Estimated by a model fitted to DFT

WSi2(001)/PaAs2(001) by ML-predicted r2SCAN+rVV10 -> W_sep 1.71 J m⁻²
R-3m GeSb2Te4(0001) on P21/c Ba2Bi2O5(10-1) by ML-predicted r2SCAN+rVV10 -> W_sep 0.3 J m⁻²
Mo(100)/BaF2(110) by ML-predicted r2SCAN+rVV10 (remark: this method failed a lab check: work of separation) -> W_sep 0.93 J m⁻²
Re(0001)/LiO(0001) by ML-predicted r2SCAN+rVV10 (remark: this method failed a lab check: work of separation) -> W_sep 0.9 J m⁻²